Values estimated by a neural network for known or invented materials:

When CdGaSSb in R3m, No. 160 is calculated with ML-r2SCAN+rVV10, the θ_Debye is 249 K. We ran ML-r2SCAN on BaC2N2TaZr2 in R-3m, No. 166 and found that its θ_Debye is 567 K.